Calculated results with some random noise added

When a nearest-neighbor pair of Bi replacing a Si atom and an Au atom occupying a Si site in silicon is calculated with approximate HSE06, the +1/0 level below the conduction band minimum is 0.85 eV.
When a single Si vacancy immediately neighbouring P on the Si sublattice in α-quartz SiO2 is calculated with approximate HSE06 (remark: P_Si–v_Si(+1) may not be converged), the +1/0 level below the conduction band minimum is 5.66 eV.